Surrogate-model predictions

1. Ca(001) on PdSi(111) (MnP structure): ML-r2SCAN+rVV10 (remark: this method has passed no lab check, and failed one on pairs that react) work of separation 2.25 J/m²